Output of a DFT surrogate for real and hypothetical materials (not simulated directly)

Compound  Space group  System  Theory  Remark  Result
Mg5Nb4O15  P-3m1, #164  -  ML-HSE06 hybrid DFT  -  optical dielectric constant 3.87
La2AgAl  Pmm2, #25  (101) face  ML-r2SCAN meta-GGA  -  work function φ 2.87 eV
Zn4Cu5Ni5Ir4  P4/mmm  -  ML-r2SCAN meta-GGA  -  rigidity modulus 73 GPa
a-Si0.4Te0.15Se0.45  -  -  ML-HSE06 hybrid DFT  a learned potential made the glass  predicted band gap excluding tail states 2.44 eV
Fm-3m CaF2(111) on Pna21 CdP2(100)  -  -  ML-r2SCAN+rVV10  this method failed a lab check  ideal work of separation (W_sep) 0.34 J/m²
LaScO3  Pnma, #62  -  ML-DFT (PBEsol)  without LO-TO splitting  highest phonon wavenumber at q = 0 (without LO–TO splitting) 664 cm-1
Bi7RuO12  P3m1  Bi migration by the vacancy mechanism, charge: 3, path: the easiest  ML-r2SCAN on a learned potential's paths  -  migration energy 1.46 eV
CsGdTeS  P6_3mc, #186  -  ML-r2SCAN+rVV10  -  hole eff. mass 0.86 m_e
amorphous Ga0.9Zr0.1O1.05Si0.26 on GaN  -  -  ML-r2SCAN with hybrid band edges  a learned potential made the glass; this method failed a lab check  CBO (insulator relative to the semiconductor) 0.86 eV
Al  P6_3/mmc, #194  dilute Mo impurity  ML-r2SCAN meta-GGA  -  E_sol relative to the pure solute element -0.71 eV
AgGa(CO3)2  P-1, #2  -  ML-r2SCAN meta-GGA  -  hole eff. mass 8.2 m_e
Ba2LaMn3O7  Pmmm, #47  -  ML-r2SCAN, quasi-harmonic to first order  -  mean linear thermal expansion coefficient at 300 K from r2SCAN 12.8 ppm/°C